As2 O16 Rb1 Sc3 W2 (space group No. 12) by ML-HSE06 hybrid DFT -> predicted band gap 4.45 eV
BaZr₀.₇₅Ti₀.₂₅O₃–YInO₃ heterointerface grown on Ba₀.₅Pb₀.₅HfO₃(001) by an ML model of a dielectric-dependent hybrid + SOC (remark: this method failed a lab check) -> Ev(BaZr₀.₇₅Ti₀.₂₅O₃) - Ev(YInO₃) -0.15 eV
Ag2 Al1 In1 Se2 Te2 (space group No. 5), temperature: 300 by ML-r2SCAN meta-GGA -> isotopically pure average lattice thermal conductivity at 300 K (r2SCAN, BTE) 0.68 W/mK
Hf1 In4 Ir7 O4 Zn1 (space group No. 147) by ML-r2SCAN meta-GGA -> predicted band gap 0.00 eV
O5 Sn1 Zr2 (space group No. 14) by ML-HSE06 hybrid DFT -> εs 26.3
NaBi4Mg2O4F9 (space group Cmc21) by ML-r2SCAN meta-GGA -> conduction-band effective mass 0.67 mₑ
CoTaCu metallic glass (atomic ratio Co:Ta:Cu = 81:11:8) by ML-r2SCAN meta-GGA (remark: a learned potential made the glass) -> formation energy per atom 0.10 eV/atom
Cu₂ZnGeS₄ (copper zinc germanium sulfide) (space group No. 121), zinc on the copper site (ZnCu), in the growth regime where the defect forms most readily by ML-r2SCAN with HSE06 band edges (remark: further charges may be stable) -> formation energy (EF = Eg/2) 0.62 eV